silver hexafluoroarsenate(V) (P1) was studied in ML-r2SCAN and HSE06, where its phonon contribution to the static permittivity equals 2.79.
Within ML-DFT-r2SCAN, CsTlTiO3 (Cmcm) is found to have a mass density of 5.82 g/cm³.
Within ML-DFT-HSE06, calcium pyroselenite (C2/c) is found to have an electronic polarizability of 12.1 Å³ per formula unit.
Within ML-DFT-r2SCAN, KSrF3 (R3c) is found to have a Fröhlich coupling constant α for holes of 23.4.
Within ML-r2SCAN+rVV10 with HSE06 band edges, Pm-3m HfRu(110) on I4/mmm Sr4P2O(001) (remark: this method failed a lab check) is found to have a p-type Schottky barrier height of 1.82 eV.
Rb3Se5 (P1) was studied in ML-r2SCAN+rVV10 and r2SCAN, where its integrated molar absorption coefficient of the strongest IR band equals 89 km/mol.
FePd3O8 (Cm) was studied in ML-r2SCAN+U, where its highest LO phonon frequency at Γ equals 658 cm⁻¹.
Within ML-DFT-r2SCAN, CaTi(MoO4)3 (R3c) is found to have a piezoelectric voltage constant g_33 maximized over crystal orientation of 94 mV m/N.
Within ML-DFT-r2SCAN, Tl2HgO2 (C2/m) (at a temperature of 300 K) is found to have a lattice thermal conductivity of 1.39 W/(m·K).
Within ML-DFT-HSE06, the LaYGa2O6 (010) surface (Fddd) (from the bulk band edges) is found to have an electron affinity χ of 2.32 eV.
Within ML-DFT-r2SCAN, Tm2Ir2Cu (Immm) is found to have a longitudinal speed of sound of 3.83 km/s.
Within ML-DFT-r2SCAN, theta-aluminum trifluoride is found to have a hole effective mass in the ab plane of 4.6 m0.